1. amorphous Hf0.6Sc0.4O1.1N0.47 on InP: ML-r2SCAN with hybrid band edges (remark: a learned potential made the glass; this method failed a lab check) conduction band offset (Hf<sub>0.6</sub>Sc<sub>0.4</sub>O<sub>1.1</sub>N<sub>0.47</sub> relative to InP) 2.01 eV
2. MgTi3C2Sb2 in P3m1: ML-r²SCAN modulus of elasticity in shear 51 GPa
3. α-Al(100)/orthorhombic YBO<sub>3</sub>(100) interface: ML-r2SCAN+rVV10 with HSE06 band edges (remark: this method failed a lab check) n-SBH 2.48 eV
4. Mg<sub>2</sub>Ac<sub>2</sub>S<sub>5</sub> in P-3m1: ML-r2SCAN+rVV10 electron effective mass m* 0.64 mₑ
5. C<sub>12</sub>H<sub>18</sub>Br<sub>2</sub> in P2<sub>1</sub>/c: ML-HSEsol predicted bandgap energy 5.40 eV
6. RbAl<sub>2</sub>Ge<sub>2</sub>(112) in I4/mmm: ML-GGA-PBEsol surface formation energy 0.42 J/m²
7. S<sub>2</sub>Al<sub>3</sub>Si in Fd-3m, aluminum–silicon anti-site defect pair, charge: 0: ML-r²SCAN formation energy of a pair of neighbouring anti-site defects 1.39 eV
8. Er<sub>2</sub>ZnSi<sub>3</sub>(110) in Fmmm: ML-r²SCAN vacuum work function 4.07 eV